Machine-learning estimates, not calculations

According to ML-r2SCAN+rVV10, Fe4N (111) (Pm-3m) grown on Ta2N (11-2-1) (P-31m) has a work of separation W_sep of 4.25 J m-2.

According to ML-r2SCAN+rVV10, MgV2O6 (10-1) (C2/m) grown on CaAgAs (10-10) (P-62m) has a work of separation W_sep of 1.14 J m-2.